These calculated values have been blurred a little, so none is exact.

Based on approximate HSE06, the trap level Et − Ev (2+/0) for Ga_Cd–H_i in sphalerite-type cadmium(II) telluride is estimated at about 0.73 eV.
The approximate HSE06 result for the dopant energy on the Ge lattice site in the second Ge atomic layer from the interface, relative to the primary interface site of Zn in place of Ge or Si at the interface of Si0.5Ge0.5 on Ge(001) (1.55×10¹⁴ per cm²) (remark: the alloy is an ordered stand-in) is about 0.0 eV.
The approximate HSE06 + SOC functional places the conduction band discontinuity ΔEc (positive if higher in AlAs) for the AlAs1−xPx (x = 0.375)/AlAs interface grown on GaAs(110) at about -0.19 eV.
The entry for C on O's site next to N on O's site in bixbyite In2O3 (Ia-3) (remark: the host may rearrange around C_O(+4)) records the approximate HSE06 E_bind for (C_O-N_O)••• from C_O•••• + N_O′ (isolated defects minus complex) as 3.79 eV.
Approximate r²SCAN+rVV10 with HSE06 band edges conduction band discontinuity ΔEc (positive if higher in HfS3) for HfS3 on WSSe: about -1.3 eV.
In approximate r²SCAN+rVV10, the unrelaxed separation energy per unit area associated with the GeSe monolayer/RuAl(110) interface (remark: the sheet didn't stay whole) is 3.9 J/m^2.
Evaluating the trap level Et − Ev (4+/3+) for Ca_La–N_O in rhombohedral lanthanum aluminum oxide (No. 167) with approximate PBE0 gives 1.00 eV.
For Ta on Hf's site next to a vacancy of Zr in HfZrO4 (Pc, an ordered alloy) (remark: some electrons of Ta_Hf–v_Zr(-7) may be the host's own; Ta_Hf–v_Zr(-7) may not be converged; Ta_Hf–v_Zr can rearrange into a lower defect), we find the approximate HSE06 trap level Et − Ev (4-/7-) to be 5.8 eV.
With approximate r²SCAN+rVV10, the unrelaxed separation energy per unit area for monolayer SnSe on Mo(111) (remark: the sheet didn't stay whole) is 4.04 J/m^2.
We report the approximate HSE06 energy on the Ga site in the first atomic layer of In0.5Ga0.5P relative to the main interface site for B in place of Ga or In at the interface of In0.5Ga0.5P on GaAs(001) (1.56×10¹⁴ per cm²) as 0.02 eV.
Our approximate r²SCAN+rVV10 estimate of the work of separation for P21212 Pd7Se4(010) on a P63/mmc Ru(0001) substrate is 2.85 J/m^2.
The entry for CoAl(110) on SrF2(111) (fluorite structure) records the approximate r²SCAN+rVV10 with HSE06 band edges Schottky barrier height for electrons as about 3.22 eV.
We report the approximate r²SCAN with HSE06 band edges Schottky barrier height for holes for Sc2Pt on InGaP2(110) (remark: this method failed its lab check) as 0.85 eV.
The table lists the approximate r2SCAN energy on the Si site in the first atomic layer of Si0.75Ge0.25 relative to the main interface site for Tl substituting for Ge or Si at the Si/Si0.75Ge0.25(001) interface (impurity sheet density 1.66×10¹⁴ cm⁻²) (remark: the alloy is an ordered stand-in) as 0.0 eV.
If approximate r²SCAN+rVV10 with HSE06 band edges is used for BN on MoSi2N4, the resulting conduction band discontinuity ΔEc (positive if higher in BN) is 2.6 eV.
